Ca$_5$Mg$_6$Ag$_2$Bi$_8$ (P1) by ML-PBEsol+U -> high-frequency relative permittivity 15.1
NaCaBr$_3$Cl$_2$ (Pnma) by ML-r2SCAN -> high-frequency relative permittivity 3.60
germanium difluoride (GeF$_2$) (C2/c) by ML-r2SCAN -> high-frequency relative permittivity 2.97
ordered In$_{0.6}$Al$_{0.4}$N (P2$_1$) by ML-HSE06 -> high-frequency relative permittivity 5.49
BaSi$_2$S$_5$ (Fd-3m) by ML-r2SCAN -> electronic contribution to the dielectric constant from r2SCAN 4.32
Ac2Ge2S7 (P21/m) by ML-r2SCAN -> electronic contribution to the dielectric constant from r2SCAN 5.57
NiAl$_2$Se$_4$ (P1) by ML-r2SCAN+rVV10 and PBEsol+U -> high-frequency relative permittivity 7.96
Mg2Ga3CrS8 (P21/c) by ML-r2SCAN and r2SCAN+rVV10 -> high-frequency relative permittivity 5.73